Estimated by a model fitted to DFT

Compound	Space group	System	Theory	E_bind (positive means attraction) for B_Hf (q = -2) + Re_Hf (q = -2) → (B_Hf-Re_Hf) (q = -4) [eV]
monoclinic hafnium oxide	P2₁/c, monoclinic	boron–rhenium defect pair (B_Hf–Re_Hf)	estimated HSE	-0.08